Surrogate-model predictions

Si2N2O (Cmc2_1), chlorine at the oxygen position next to aluminum at the silicon position (Cl_O–Al_Si); ML-estimated HSE06 hybrid DFT; binding energy of the complex (Fermi level at the conduction band minimum, positive means attraction) -0.39 eV
cubic GaAs, interstitial nitrogen next to iron at the gallium position (N_i–Fe_Ga); estimated HSE06 hybrid DFT; binding energy of the complex (Fe_Ga^{×} + N_i^{×} ⇌ (Fe_Ga–N_i)^{×}, positive means attraction) 0.74 eV